Learned estimates of DFT results for possibly hypothetical materials

* amorphous GaGeAsSe (atomic ratio Ga:Ge:As:Se = 63:14:15:8): ML-r2SCAN+D3 (remark: a learned potential made the glass) formation energy -0.33 eV/atom
* amorphous Sb16Si8Se47Te29: ML-r2SCAN+D3 (remark: a learned potential made the glass) formation energy -0.12 eV/atom